Rough figures, taken from calculations and perturbed at random

crystal, symmetry, case, functional, remark, result
α-quartz SiO2, P3221, vacant silicon site beside sulfur substituting for oxygen, approximate HSE06, S_O(+2) may not be converged; the host may rearrange around S_O(+2), fixed-charge binding energy (q = +2) 13.06 eV
monoclinic ZrO2, -, Mg on the Zr site beside La in place of one Zr atom, approximate HSE06, -, binding energy (positive if they attract) (La_Zr(-1) + Mg_Zr(-2) → La_Zr–Mg_Zr(-3)) -0.26 eV